These calculated values have been blurred a little, so none is exact

approximate DFT-r2SCAN predicts that Ar diffusing interstitially in diamond-cubic Si (charge state 0) has an Em (3D) of 1.28 eV. approximate DFT-HSE06 gives Si migration by the interstitial mechanism in GaSb (F-43m) (zinc-blende, charge 0) an Em (3D) of 0.24 eV. approximate DFT-HSE06 predicts that F diffusing interstitially in α-quartz GeO2 (charge state +1) has an Em along [0 0 1] of 1.31 eV. approximate DFT-r2SCAN predicts that Ag diffusing interstitially in corundum Al2O3 (charge state +2, unpaired electrons: 1) has an Em (3D) of 2.28 eV. approximate DFT-HSE06 predicts that Ru diffusing interstitially in tetragonal TiSrO3 (charge state +1, unpaired electrons: 1) (remark: The search reached its limit of time before it had tried every likely hop, so a lower path is likelier than usual; The lowest form's or the saddle's largest moves, in the smaller cell and then in HSE06, add up to over 0.8 Å, so HSE06's value is less sure) has an Em (3D) of 1.99 eV. approximate DFT-HSE06 predicts that H diffusing interstitially in hexagonal BN (charge state +1) has an energy barrier for migration within the (0 0 1) plane of 0.55 eV. approximate DFT-r2SCAN gives B migration by the interstitial mechanism in Ag (Fm-3m) (fcc) an Em (3D) of 0.84 eV. approximate DFT-r2SCAN predicts that As diffusing interstitially in bixbyite Y2O3 (charge state -1) has an Em (3D) of 1.19 eV. approximate DFT-r2SCAN gives Sn diffusing interstitially in bixbyite In2O3 (charge state +4) (remark: In r2SCAN a form with the displaced host atom further from the guest, or the host further rearranged, lies up to 0.9 eV below the lowest compact form; The r2SCAN search in 320 sites also met a path whose top is at only about 1.4 eV; The lowest form's or the saddle's largest moves, in the smaller cell and then in HSE06, add up to over 0.8 Å, so HSE06's value is less sure) an Em (3D) of 1.64 eV. approximate DFT-r2SCAN predicts that Pt diffusing interstitially in bixbyite Sc2O3 (charge state 0) has an Em (3D) of 0.86 eV. approximate DFT-HSE06 predicts that Pd diffusing interstitially in zircon-type ZrSiO4 (charge state +2) has an Em along [0 0 1] of 0.79 eV. approximate DFT-r2SCAN predicts that Zr migration by the interstitial mechanism in BeO (P63mc) (wurtzite, charge +4) (remark: In r2SCAN a form with the displaced host atom further from the guest, or the host further rearranged, lies up to 0.1 eV below the lowest compact form) has an Em (3D) of 2.24 eV. approximate DFT-HSE06 predicts that O diffusing interstitially in zincblende GaAs (charge state 0) has an Em (3D) of 1.6 eV. approximate DFT-HSE06 predicts that Au migration by the interstitial mechanism in SiC (F-43m) (3C, charge +1) has an Em (3D) of 2.1 eV. approximate DFT-r2SCAN predicts that Ni migration by the interstitial mechanism in HfSiO4 (I41/amd) (zircon-type, charge +2, unpaired electrons: 2) has an Em along [0 0 1] of 0.74 eV. approximate DFT-HSE06 gives Ti-vacancy-assisted migration of Ti-site Mg in rutile TiO2 (charge state -6) (remark: 1 of the search's elastic bands or relaxations gave no result, which could hide a lower path; The guest and the vacancy have formal charges of one sign, so they may repel, and be kept together only by the definition) an Em (3D) of 1.64 eV.